Learned estimates of DFT results for known or invented materials

an ML model of a learned potential predicts that glassy LaYSiOx (La:Y:Si = 74:18:8) has a mass density (ρ) of 5.6 g/cc.